Values estimated by a neural network for known or invented materials (not calculations).

Crystal	Symmetry	Method	Remark	Result
Ba<sub>4</sub>PtSi<sub>3</sub>O<sub>8</sub>(OH)<sub>8</sub>	P2	ML-HSE06	-	predicted VBM–CBM gap 4.21 eV
HfO<sub>2</sub>-Y<sub>2</sub>O<sub>3</sub>-Al<sub>2</sub>O<sub>3</sub> glass (molar ratio 75:20.6:4.4)	-	ML-r²SCAN+rVV10	a learned potential made the glass	Young's modulus 137 GPa